{"compound": "Fr3MgH5", "space_group": "I4/mcm", "method": "ML-r²SCAN+rVV10", "hole mass [m_e]": 0.73}
{"compound": "CaLuO₄B (100)", "space_group": "Pnma", "system": "from the bulk band edges", "method": "ML-DFT-r2SCAN", "ionization potential [eV]": 5.07}
{"compound": "Ta₄C₃S₂ (202̄1)", "space_group": "P3m1", "method": "ML-DFT-r2SCAN", "surface energy [J/m²]": 1.47}
{"compound": "a-As₁₉S₈₁ (at.%)", "method": "ML-r²SCAN+rVV10", "remark": "a learned potential made the glass", "Young's modulus [GPa]": 11.1}
{"compound": "ordered In₀.₇₅Al₀.₂₅P", "space_group": "P4̄3m", "system": "Sn-on-In substitution", "method": "ML-r²SCAN with HSE06 band edges", "remark": "further charges may be stable", "transition level above valence band (+1/0) [eV]": 1.99}
{"compound": "BeTe", "space_group": "R3m", "system": "Te interstitial, Δμ at the growth limit of lowest defect ΔHf", "method": "ML-r²SCAN with HSE06 band edges", "remark": "further charges may be stable", "formation energy with Fermi level in mid gap [eV]": 4.23}
{"compound": "HfAuBiTe₄", "space_group": "Pnma", "method": "ML-r²SCAN+rVV10", "mean electron effective mass [electron masses]": 0.49}
{"compound": "a-SiO₂/a-HfO₂ heterostructure with a ternary oxide interlayer of 75 cation% Y and 25 cation% Li", "method": "ML-DFT-r2SCAN", "remark": "a learned potential made the glass; this method failed a lab check; the HfO2 is largely crystalline", "threshold shift [V]": -0.562}